Estimated by a model fitted to DFT

Q: What does ML-estimated HSE06 give for the Lu_Hf-P_O pair in monoclinic HfO2 (space group P21/c) (remark: shallow levels aren't counted)?
A: The location of ε(+4/+2) above the valence band edge is 2.17 eV.